The numbers that follow are not calculations or measurements: all are machine-learned estimates of what the specified method would give. Some random noise has been added.

The ML-estimated HSE06 hybrid DFT data give the Eb (> 0 is attractive) for neutral defects for the Hf_i–O_i center in ceria (CeO2) (Fm-3m) as about 2.8 eV.
The ML-estimated HSE06 hybrid DFT number for the pairwise binding energy of an adsorbed Na atom as a nearest neighbour of Be substituting for Mo in ML molybdenum disulfide (remark: all defects neutral) is about 2.1 eV.
ML-estimated HSE06 hybrid DFT binding energy (positive if they attract) (between neutral defects) for the complex formed by a bismuth dopant on an oxygen site and platinum in an interstitial position in wurtzite ZnO (P6₃mc): 2.08 eV.
[ML-estimated HSE06 hybrid DFT] The binding energy (positive if they attract) (between neutral defects) for Au at the B position paired with As at the N position in boron nitride (F4̄3m, No. 216) is 1.2 eV.
At the ML-estimated HSE06 hybrid DFT level, the pairing energy (neutral pair from neutral constituents, energy released on pairing) for a vacancy of N next to Cu on B's site in hexagonal BN is 7.0 eV.
In the ML-estimated HSE06 hybrid DFT description of a pair made of the O interstitial and Pd substituting for Al in wurtzite AlN (P6_3mc), the binding energy of the complex (neutral pair from neutral constituents, > 0 is attractive) is about 1.5 eV.
Result for an added N atom on top of the layer and a vacant Te site on neighbouring sites in ML molybdenum ditelluride, ML-estimated HSE06 hybrid DFT level, pair binding energy (neutral charge states, negative if unbound): about 3.3 eV.
The predicted binding energy E_b (neutral pair from neutral constituents, energy cost of separating the pair) for the Cl-vacancy pair (Cl(O)–Vac(O)) in cassiterite (SnO₂), using ML-estimated HSE06 hybrid DFT, is about -0.56 eV.
ML-estimated HSE06 hybrid DFT predicts the E$_{b}$ for neutral pair from neutral constituents (> 0 is attractive) for Bi on Si's site next to Bi on Si's site in α-quartz SiO2 (P3221) to be 1.8 eV.
The ML-estimated HSE06 hybrid DFT association energy (positive means attraction) for neutral defects for As on Mg's site next to interstitial F in MgO (Fm-3m) is 5.08 eV.
With the ML-estimated HSE06 hybrid DFT functional, the E_bind (neutral defects, positive if bound) for a F–P defect pair (F_S–P_W) in tungstenite (S2W) (P6_3/mmc) works out to 2.4 eV.
Using ML-estimated HSE06 hybrid DFT, we find that the complex binding energy (neutral defects, energy cost of separating the pair) for the Co-Mn pair (Co(i)–Mn(i)) in rutile tin dioxide (P42/mnm) is -0.44 eV.
According to ML-estimated HSE06 hybrid DFT, the binding energy (positive = bound) for neutral pair from neutral constituents for Ge on La's site next to interstitial W in hexagonal La2O3 (P-3m1) equals 2.9 eV.
In ML-estimated HSE06 hybrid DFT, the association energy (positive = bound) for neutral defects associated with a Bi atom occupying a Ce lattice site adjacent to a C atom occupying an O lattice site in fluorite CeO₂ is 1.9 eV.
With ML-estimated HSE06 hybrid DFT, the E_bind (positive means attraction) for neutral pair from neutral constituents for a Cu–Sc defect pair (Cu_i–Sc_Be) in wurtzite BeO is 0.8 eV.
As for the 1NN complex of the Mn adatom with W at a site normally held by Te in ML molybdenum ditelluride, the binding energy (energy released when two neutral defects form a neutral pair) with ML-estimated HSE06 hybrid DFT comes out at 1.2 eV.
ML-estimated HSE06 hybrid DFT binding energy for neutral pair from neutral constituents (positive if bound) for Si on In's site next to interstitial Na in zinc-blende InP (F-43m): -0.1 eV.
